Neural-network predictions for possibly hypothetical materials (not first-principles results):

Crystal	Space group	Method	Incompressibility [GPa]
Rb3VFe3O8	Pm, No. 6	ML-r²SCAN	56